Estimated by a model fitted to DFT

ML-r2SCAN+rVV10 gives P-3m1 HfTe2(0001) on Im-3m Mo(110) a work per unit area to separate the interface into two free surfaces of 1.47 J m-2.